Machine-learning estimates, not calculations

With estimated r2SCAN+rVV10, we obtain for cubic CaSe(100)/trigonal Ba3MgNb2O9(10-12) a work per unit area to separate the interface into two free surfaces of 0.89 J m-2.
With estimated r2SCAN+rVV10, we obtain for rhombohedral Ni3S2(10-11)/rhombohedral Ba2NF(0001) (remark: this method failed a lab check: work of separation) a work per unit area to separate the interface into two free surfaces of 0.76 J m-2.
With estimated r2SCAN+rVV10, we obtain for tetragonal NbP(103)/tetragonal CuAl2(211) a work per unit area to separate the interface into two free surfaces of 2.26 J m-2.
With estimated r2SCAN+rVV10, we obtain for tetragonal TiSb2(112)/hexagonal Sc2O2S(0001) (remark: this method failed a lab check: work of separation) a work per unit area to separate the interface into two free surfaces of 0.55 J m-2.
Calculations on monoclinic NiWO4(120)/orthorhombic AlGaN2(100) [wurtzite (11-20)] with estimated r2SCAN+rVV10 yield a work per unit area to separate the interface into two free surfaces of 2.42 J m-2.
With estimated r2SCAN+rVV10, we obtain for tetragonal NbRu(101)/orthorhombic K2S3(110) (remark: this method failed a lab check: work of separation) a work per unit area to separate the interface into two free surfaces of 1.82 J m-2.
Calculations on cubic Bi2Ru2O7(111)/GaSe(0001) (P-6m2) with estimated r2SCAN+rVV10 (remark: this method failed a lab check: work of separation) yield a work per unit area to separate the interface into two free surfaces of 0.61 J m-2.
Calculations on cubic NbIr3(100)/tetragonal ZnIn2Se4(100) with estimated r2SCAN+rVV10 (remark: this method failed a lab check: work of separation) yield a work per unit area to separate the interface into two free surfaces of 2.65 J m-2.
With estimated r2SCAN+rVV10, we obtain for cubic ZrW2(111)/cubic YPt2(111) a work per unit area to separate the interface into two free surfaces of 5.23 J m-2.
With estimated r2SCAN+rVV10, we obtain for orthorhombic ZrPtGe(101)/cubic Au(111) a work per unit area to separate the interface into two free surfaces of 2.53 J m-2.
Calculations on orthorhombic LaFeO3(100)/monoclinic YTaO4(001) with estimated r2SCAN+rVV10 yield a work per unit area to separate the interface into two free surfaces of 1.56 J m-2.
With estimated r2SCAN+rVV10, we obtain for monoclinic Cu6Sn5(100)/cubic Sr3SnO(110) a work per unit area to separate the interface into two free surfaces of 1.42 J m-2.
Calculations on the Bi(0001)/Si-terminated Mo3Si(110) interface with estimated r2SCAN+rVV10 (remark: this method has passed no lab check, and failed one on pairs that react) yield a reversible work per unit area to separate the interface into two free surfaces of 1.01 J m-2.
Calculations on cubic TmAu(110)/hexagonal Ti2AlN(0001) with estimated r2SCAN+rVV10 yield a work per unit area to separate the interface into two free surfaces of 3.23 J m-2.
With estimated r2SCAN+rVV10, we obtain for cubic PrMg(111)/cubic ScPt3(111) a work per unit area to separate the interface into two free surfaces of 3.32 J m-2.
With estimated r2SCAN+rVV10, we obtain for hexagonal Dy(10-10)/hexagonal Nb2GaC(0001) a work per unit area to separate the interface into two free surfaces of 3.16 J m-2.
With estimated r2SCAN+rVV10, we obtain for hexagonal MoP(10-11)/orthorhombic BaBr2(001) (remark: this method failed a lab check: work of separation) a work per unit area to separate the interface into two free surfaces of 0.83 J m-2.
With estimated r2SCAN+rVV10, we obtain for orthorhombic Ag2SiO3(001)/cubic K2PtCl6(100) a work per unit area to separate the interface into two free surfaces of 0.86 J m-2.
With estimated r2SCAN+rVV10, we obtain for orthorhombic ZrSi(001)/rhombohedral NaErS2(0001) (remark: this method failed a lab check: work of separation) a work per unit area to separate the interface into two free surfaces of 0.71 J m-2.
With estimated r2SCAN+rVV10, we obtain for orthorhombic Nb3B4(001)/tetragonal AgInSe2(101) (remark: this method failed a lab check: work of separation) a work per unit area to separate the interface into two free surfaces of 2.41 J m-2.
Calculations on P-3m1 MgI2(0001) on I4/mmm Sr4P2O(101) with estimated r2SCAN+rVV10 yield a work per unit area to separate the interface into two free surfaces of 0.33 J m-2.
Calculations on rhombohedral GaGeTe(0001)/rhombohedral LiRhO2(0001) with estimated r2SCAN+rVV10 yield a work per unit area to separate the interface into two free surfaces of 0.34 J m-2.
Calculations on orthorhombic YGe(010)/cubic GaSb(110) with estimated r2SCAN+rVV10 (remark: this method failed a lab check: work of separation) yield a work per unit area to separate the interface into two free surfaces of 1.33 J m-2.
With estimated r2SCAN+rVV10, we obtain for hexagonal Zr(10-10)/orthorhombic ZrO2(110) (remark: this method failed a lab check: work of separation) a work per unit area to separate the interface into two free surfaces of 3.2 J m-2.